Surrogate-model predictions

Within surrogate r2SCAN+rVV10, F-43m NiMnSb(110) on Fm-3m VH2(110) is found to have a work of separation of 2.63 J/m2. P63/mmc Co(0001) on Pnma YScO3(100) was studied in surrogate r2SCAN+rVV10 (remark: this method failed a lab check: work of separation), where its work of separation equals 1.49 J/m2. Within surrogate r2SCAN+rVV10, the Ag (110) (Fm-3m)/SrGa4 (103) (I4/mmm) interface is found to have a work of separation of 1.67 J/m2. Within surrogate r2SCAN+rVV10, the In (110) (I4/mmm)/ZnSe (110) (F-43m) interface (remark: this method failed a lab check: work of separation) is found to have a work of separation of 0.61 J/m2. the YSe (100) (Fm-3m)/Ta2B (001) (I4/mcm) interface was studied in surrogate r2SCAN+rVV10, where its work of separation equals 2.08 J/m2. I4/mcm V5Si3(100) on Ccce AuSn4(010) was studied in surrogate r2SCAN+rVV10, where its work of separation equals 2.7 J/m2. Within surrogate r2SCAN+rVV10, the ErMg (110) (Pm-3m)/BaAu2P4 (001) (Fddd) interface (remark: this method failed a lab check: work of separation) is found to have a work of separation of 2.62 J/m2. P63/mmc Cr2AlC(0001) on I4/mmm TiAl3(101) was studied in surrogate r2SCAN+rVV10, where its work of separation equals 4.35 J/m2. Within surrogate r2SCAN+rVV10, the Tl (10-10) (P63/mmc)/LaRh (010) (Cmcm) interface is found to have a work of separation of 1.42 J/m2. Within surrogate r2SCAN+rVV10, Fm-3m Ir(100) on Ibam Ti6Ge5(010) is found to have a work of separation of 5.17 J/m2. Within surrogate r2SCAN+rVV10, the MoO2 (100) (P42/mnm)/Zr2Se (100) (Pnnm) interface is found to have a work of separation of 1.54 J/m2. Within surrogate r2SCAN+rVV10, LaScO3 (001) (orthorhombic perovskite structure) with an Al3Sc (111) overlayer (remark: this method failed a lab check: a work of adhesion's change between two substrates) is found to have a work of separation of 1.37 J/m2.